# ML estimates for possibly hypothetical materials

ML-r2SCAN+U and HSE06 predicts that triclinic Cr2Ga4PtWO12 (space group P1) has a static k value of 15.0.
ML-PBEsol+U predicts that Nd2NiO4 (space group Cmce) has a static k value of 31.3.
ML-HSE06 predicts that tetragonal LuYAlSbO7 (space group P4122) has a predicted electronic band gap of 5.32 eV.
ML-r²SCAN predicts that a (10-11) slab of trigonal barium beryllium arsenide (BaBe2As2) (space group P-3m1) (from the bulk band edges) has an ionisation energy of 3.34 eV.